formula	symmetry	system	theory	remark	result
V (110)/BP (110) stack	-	-	ML-r²SCAN+rVV10 with HSE06 band edges	-	Schottky barrier Φn 1.2 eV
crystalline Ti3Ir/a-HfSiO4 stack	-	-	ML-DFT (r2SCAN)	a learned potential made the glass; this method failed a lab check	effective work function (EWF) 4.0 eV
film of hexagonal Si3N4 (11-20) on cubic CsBr (110)	-	-	ML-r²SCAN+rVV10	this method failed a lab check	work of separation per unit area 0.8 J m-2
M'-GdTaO4 (11-1)/orthorhombic Rb2PtS2 (013) interface	-	-	ML-r²SCAN+rVV10 with HSE06 band edges	4f levels left out	valence-band edge of the film above that of the substrate -3.1 eV
Mn2HfSe4	C2/m	(20-1)-oriented surface	ML-r²SCAN+rVV10	-	surface energy per unit area 0.4 J m-2
Ca3NiCu3	I4/m	-	ML-DFT (r2SCAN)	-	formation energy per atom -0.1 eV atom⁻¹
ZrV2Tc2	P4/mmm	(114)-oriented surface	ML-DFT (r2SCAN)	-	WF 3.9 eV
Ca5Hg2	C2/c	(201)-oriented surface	ML-DFT (PBEsol)	-	surface energy per unit area 0.6 J m-2